Estimates from a network trained on simulations for known or invented materials

Q: What does ML-r2SCAN+rVV10 give for Ta3Ti2CuSb3 (P6_3mc, no. 186)?
A: The R at λ = 633 nm is 51.3 %.

Q: What does ML-r2SCAN+U give for Cs4Co6H5F15 (I4/m)?
A: The magnetisation μ_0M is 0.009 T.

Task: estimate the ML-DFT-r2SCAN result for TiTaPd4 (P4/mmm, no. 123).
Answer: lowest Drude plasma frequency 2.99 eV

Task: estimate the ML-DFT-r2SCAN result for TiFe2Co2Ge7 (I-42m, no. 121).
Answer: cohesive energy per atom with spin-orbit coupling (SOC) 4.19 eV atom⁻¹

Q: What does ML-DFT-r2SCAN give for SrMg2ZnO20 (Pmmm, no. 47)?
A: The plasmonic quality factor −ε_1/ε_2 at 633 nm is 0.02.

Task: estimate the ML-DFT-r2SCAN result for Li2MgH4 (I4/mmm).
Answer: m*_DOS (electrons) 1.03 mₑ

Task: estimate the ML-DFT-r2SCAN result for Y3Al3Zn4Ni3 (P-4, no. 81).
Answer: total solar absorptance of an opaque surface 37.8 %

Task: estimate the ML-r2SCAN shifted to the HSE06 gap result for NaTe3O6F (P31c, no. 159).
Answer: birefringence at a wavelength of 589 nm 0.124